ML estimates for possibly hypothetical materials (not calculations):

| compound | functional | remark | hole barrier [eV] |
|---|---|---|---|
| Nb5Si3–GaN (10-10) interface | ML-r2SCAN with HSE06 band edges | this method failed a lab check | 2.3 |